# Machine-learning estimates for known or invented materials (not calculations)

Crystal	Space group	Case	Theory	Formation energy without structural relaxation [eV]
La2PdGa	R3m	neutral La vacancy, La-rich	ML-r²SCAN+rVV10	2.55